Estimates for ideal, clean interfaces

Crystal  Theory  Remark  Interfacial work of separation [J/m2]
TiAl₃(101) [I4/mmm] on top of PbI₂(0001) [P6₃mc]  ML-r2SCAN+rVV10  this method failed a lab check: work of separation  0.63